Y₂ZnSe₄ (Pnma), Ti_Y defect, in the growth environment that most promotes this defect by ML-r2SCAN with HSE06 band edges (remark: further charges may be stable) => energy of defect formation with the Fermi level at the gap centre 0.63 eV